Q: What does an ML model of the study of adsorption in HSE06 (starting from r2SCAN's structures) give for a monoclinic Mn<sub>3</sub>Mo<sub>2</sub>B<sub>2</sub>(001) slab (space group C2/m)?
A: The adsorption energy of CO by HSE06 is -2.22 eV.

Task: estimate the ML-RPBE result for a monoclinic Pt<sub>10</sub>As<sub>3</sub>In<sub>17</sub>(001) slab (space group Cm).
Answer: adsorption energy of H by RPBE -0.09 eV

Task: estimate the ML-r²SCAN result for a monoclinic ordered ZrAl<sub>0.75</sub>Ga<sub>0.25</sub>Co<sub>2</sub>(001) slab (space group C2).
Answer: adsorption energy of O by r2SCAN -2.14 eV

Task: estimate the ML model of the study of adsorption in HSE06 (starting from r2SCAN's structures) result for the (210) surface of BaCu5P3 (space group Cmcm).
Answer: adsorption energy of OH by HSE06 -0.51 eV

Q: What does an ML model of the study of adsorption in HSE06 (starting from r2SCAN's structures) give for a tetragonal SnNi<sub>14</sub>Sb(001) slab (space group P4/mmm)?
A: The adsorption energy of O by HSE06 is 0.89 eV.

Q: What does ML-RPBE give for a hexagonal PbCuPr(20-23) slab (space group P6<sub>3</sub>/mmc)?
A: The adsorption energy of O by RPBE is -1.85 eV.

Q: What does ML-BEEF-vdW, on RPBE's structures give for the (11-21) surface of hexagonal rhodium monogermanide (RhGe) (space group P-6m2)?
A: The adsorption energy of O by BEEF-vdW is 0.69 eV.

Task: estimate the ML-r²SCAN result for an orthorhombic Ru<sub>14</sub>PdCu<sub>14</sub>AlMn<sub>2</sub>(001) slab (space group Amm2).
Answer: adsorption energy of H by r2SCAN -0.34 eV